Estimated by a model fitted to DFT

| formula | theory | remark | result |
|---|---|---|---|
| V3S(100) covered by rhodium silicide (100) | ML-r2SCAN+rVV10 | - | ideal work of separation (W_sep) 3.25 J/m² |
| strontium carbonate (001) covered by calcium bromide (110) | ML-r2SCAN+rVV10 | - | ideal work of separation (W_sep) 0.26 J/m² |
| AlGaN2(100) [wurtzite (11-20)] covered by NbRu(111) | ML-r2SCAN+rVV10 | this method failed a lab check: work of separation | ideal work of separation (W_sep) 3.43 J/m² |
| Pt2Ge(11-21) covered by scandium monosilicide (001) | ML-r2SCAN+rVV10 | - | ideal work of separation (W_sep) 3.41 J/m² |
| P42/mnm V8N(110) on P6/mmm TiB2(10-12) | ML-r2SCAN+rVV10 | - | ideal work of separation (W_sep) 6.39 J/m² |
| Pm-3n V3Sn(100) on Fm-3m ThN(100) | ML-r2SCAN+rVV10 | - | ideal work of separation (W_sep) 2.8 J/m² |
| Pmn21 WTe2(001) on I41/a ZrGeO4(112) | ML-r2SCAN+rVV10 | this method failed a lab check: work of separation | ideal work of separation (W_sep) 0.46 J/m² |
| gold(111) deposited on barium fluoride (110) | ML-r2SCAN+rVV10 | this method failed a lab check: a work of adhesion's change between two substrates | separation work 0.39 J/m² |
| Amm2 BaTiO3(100) on P-4m2 InGaAs2(100) [zincblende (110)] | ML-r2SCAN+rVV10 | - | ideal work of separation (W_sep) 0.67 J/m² |
| C2/c Cu6Sn5(110) on P4/mbm YB4(110) | ML-r2SCAN+rVV10 | - | ideal work of separation (W_sep) 2.59 J/m² |
| I4/mcm Mo2B(101) on P-4m2 HgCdTe2(100) [zincblende (110)] | ML-r2SCAN+rVV10 | this method failed a lab check: work of separation | ideal work of separation (W_sep) 2.02 J/m² |
| iron monostannide (0001) covered by YIr2(111) | ML-r2SCAN+rVV10 | - | ideal work of separation (W_sep) 4.01 J/m² |
| A15 tungsten(100) covered by tantalum carbide (100) | ML-r2SCAN+rVV10 | - | ideal work of separation (W_sep) 4.04 J/m² |
| nickel disilicide (111) covered by AlTi4N3(0001) | ML-r2SCAN+rVV10 | - | ideal work of separation (W_sep) 4.18 J/m² |
| Ge2As2Te5(0001) covered by lead(100) | ML-r2SCAN+rVV10 | this method failed a lab check: work of separation | ideal work of separation (W_sep) 0.51 J/m² |
| Fd-3m LaMg2(111) on Fm-3m Pt(111) | ML-r2SCAN+rVV10 | - | ideal work of separation (W_sep) 4.31 J/m² |
| Pt3Ge2(001) covered by dysprosium dihydride (111) | ML-r2SCAN+rVV10 | - | ideal work of separation (W_sep) 2.08 J/m² |
| LiRhO2(0001) covered by yttrium fluoride (010) | ML-r2SCAN+rVV10 | - | ideal work of separation (W_sep) 0.38 J/m² |
| copper gallium diselenide (103) covered by monoclinic molybdenum dioxide (100) | ML-r2SCAN+rVV10 | this method failed a lab check: work of separation | ideal work of separation (W_sep) 0.98 J/m² |
| RbHoSe2(10-14) covered by La2BiO2(103) | ML-r2SCAN+rVV10 | this method failed a lab check: work of separation | ideal work of separation (W_sep) 1.02 J/m² |
| TaRu(101) covered by sodium(100) | ML-r2SCAN+rVV10 | - | ideal work of separation (W_sep) 1.42 J/m² |
| thorium oxytelluride (001) covered by hexagonal copper aluminum oxide (10-10) | ML-r2SCAN+rVV10 | - | ideal work of separation (W_sep) 0.31 J/m² |
| R-3m Ti8C5(01-12) on F-43m LuNiSb(100) | ML-r2SCAN+rVV10 | this method failed a lab check: work of separation | ideal work of separation (W_sep) 2.42 J/m² |
| Cu2HgGeS4(110) covered by silicon(110) | ML-r2SCAN+rVV10 | - | ideal work of separation (W_sep) 1.9 J/m² |